Properties predicted by machine learning for known or invented materials (not simulated directly).

| formula | space group | system | method | remark | result |
|---|---|---|---|---|---|
| Ag alloyed with Y (T = 600 K) | - | - | ML-r2SCAN | - | ΔG_seg (bulk → GB) -0.40 eV |
| CdZn3Se4 | #186 | - | ML-r2SCAN | - | effective mass of electrons 0.126 m_0 |
| La3S4 on Si(111) | - | - | ML-r2SCAN with HSE06 band edges | this method failed a lab check | n-type SBH 0.26 eV |
| Dy2CdS4 | #227 | dysprosium interstitial migration, ion charge: 2, path: the easiest | ML-r2SCAN+rVV10 on a learned potential's paths | - | E_m 1.61 eV |
| Hf6PtN4 | #12 | - | ML-r2SCAN+rVV10 | - | bulk modulus K 231 GPa |
| amorphous ZrO2-HfO2-B2O3-TiO2 (molar ratio 43.5:41.3:8.7:6.5) | - | - | ML-r2SCAN with HSE06's shift | a learned potential made the glass; this method failed a lab check | estimated Tauc gap 4.64 eV |
| Sc4SiC2Bi | P-6m2 | neutral Sc vacancy, Sc-rich | ML-r2SCAN | - | E_form 4.05 eV |
| Cr2NiB2 | P4/mbm | - | ML-PBEsol | - | bulk resistivity at room temperature 49 uOhm cm |
| Y3Pd4 | #148 | (3-2-12) surface plane | ML-PBEsol | - | work function 3.52 eV |
| Rh2Si deposited on diamond(110) | - | - | ML-r2SCAN with HSE06 band edges | this method failed a lab check | n-type SBH 4.32 eV |
| Sr6Ga12Cu9Pd2Rh | #8 | - | ML-r2SCAN | - | bulk modulus K 70 GPa |
| Pb5P8 | #12 | - | ML-PBEsol | - | bulk modulus K 41.5 GPa |
| Ga | Fm-3m | (111) surface | ML-RPBE | - | RPBE ΔE_ads(*C) 3.83 eV |
| PtIr7Al8 | #221 | - | ML-r2SCAN | - | E_form -1.01 eV atom⁻¹ |
| Sc2Rh | #62 | (140) surface plane | ML-r2SCAN | - | work function 3.36 eV |
| Ba2MgTaO6 | #225 | - | ML-r2SCAN | - | E_form -3.05 eV atom⁻¹ |
| LiSbO3 (lithium metaantimonate) | #12 | (11-2) surface plane | ML-r2SCAN+rVV10 | - | ionisation energy 7.23 eV |
| crystalline AlC on top of a-HfO2 | - | - | ML-r2SCAN | a learned potential made the glass | work of adhesion W_ad for rigid separation 3.08 J/m² |
| AgGa5S8 | #216 | magnesium on the gallium site (Mg(Ga)) | an ML model of the study of a defect (r2SCAN, against HSE06's band edges) | further charges may be stable | energy of formation of the defect with the Fermi energy at the gap centre, in the growth limit that favours it 0.26 eV |
| amorphous SiO2-ZrO2-MgO (molar ratio 69:23:8) | - | - | ML-r2SCAN | a learned potential made the glass | static dielectric constant 6.69 |
| Pm-3m KMnF3(110) on R3m BaTiO3(11-20) | - | - | ML-r2SCAN+rVV10 | this method failed a lab check | work of separation 1.91 J/m² |
| Cd8Al2Sn | #12 | - | ML-r2SCAN | - | plasma energy ħω_p 6.73 eV |
| Zr4AlN2 | Cmcm | (110) surface | ML-r2SCAN | - | E_surf 1.98 J/m² |
| Ge2Si | #12 | - | ML-HSE06 | - | estimated VBM–CBM gap 0.90 eV |